# Surrogate-model predictions for known or invented materials

crystal & space group & theory & conduction-band density-of-states effective mass [m_0] \\
\hline
HfZr16Ti7O48 & P2/c & ML-r2SCAN & 6.8 \\
SrTa₃SnNO₈ & C2/c & ML-r2SCAN & 2.22 \\